Estimates, from a fitted model

# ML-estimated static relative permittivity; ML-estimated Debye temperature θ_D [K]; ML-estimated energy of formation [eV/atom]; ML-estimated forbidden gap [electronvolts]; ML-estimated highest phonon frequency [cm⁻¹]
calcium nickel chromium oxide (Ca₂NiCrO₆) is 15 500 -2.4 1.19 778
Ca₂As₂O₂Se₃ is 29 230 -1.5 1.84 706
AgCO is 8 230 -0.33 2.61 1849
yttrium lutetium manganese oxide (Y₀.₈₆Lu₀.₁₄MnO₃) is 18 500 -3.0 1.28 684
barium praseodymium tantalum oxide (Ba₂PrTaO₆) is 40 350 -3.4 4.28 789
SmCr₀.₉₈As₀.₀₂O₃ is 21 530 -3.2 3.11 708
strontium terbium niobium oxide (Sr₂TbNbO₆) is 29 440 -3.4 3.81 779
Mn₃ZnCoBiO₁₀ is 23 440 -1.7 1.33 693
sodium zinc gallium arsenide (NaZnGaAs₂) is 18 260 -0.46 1.16 256
Cr₂GeO₄ is 12 500 -2.1 2.33 722
Zn₀.₂B₀.₈N is 8 1100 -1.1 5.34 1237
KNd0.7Tb0.3GeO4 (space group Pna21) is 12 380 -2.8 4.96 811
GeSe₁.₈Te₀.₂ is 10 170 -0.31 1.89 319
calcium lanthanum lead oxide (CaLa₂PbO₆) is 21 360 -2.9 3.02 612
Na3In2P3O12 is 8 490 -2.5 4.83 1131
manganese diphosphide (MnP₂) is 27 710 -0.46 0.38 496
calcium tantalum niobium oxide (Ca₅Ta₂Nb₂O₁₅) is 34 490 -3.3 4.01 888
manganese strontium oxide (Mn₃SrO₄) is 16 440 -2.2 2.60 472
tetragonal LiSeBO₄ (space group I4̄, #82) is 6.5 410 -1.9 5.44 1041
terbium strontium erbium oxide (Tb₁.₉SrEr₀.₁O₄) is 19 390 -3.6 5.07 614
NaBiMoWO8 (space group I41/a) is 22 280 -2.0 3.12 932
BaBi₄Sb₂O₁₂ is 34 300 -1.7 2.72 722
zinc cadmium arsenide (Zn₀.₀₂Cd₀.₉₈As₂) is 17 210 -0.08 1.01 261
orthorhombic Br₄Os (space group Cmmm, #65) is 5.9 120 -0.31 1.20 293
neodymium niobium bismuth oxide (NdNb₂BiO₈) is 35 360 -2.8 3.43 849
HfMgNb2Se8 is 34 230 -1.1 0.77 305
lanthanum terbium oxide (LaTbO₃) is 28 400 -3.8 5.25 592
Cd₀.₀₅Mg₀.₉₅CO₃ is 7.1 660 -2.3 6.42 1486
strontium lanthanum niobium oxide (Sr₂LaNbO₆) is 33 400 -3.3 3.99 745
sodium palladium telluride (Na₃PdTe₄) is 14 160 -0.67 0.78 200
AlB₂PO₇ is 4.9 730 -2.9 8.67 1495
Na₃TmSi₂O₇ is 7.7 480 -3.0 5.93 1012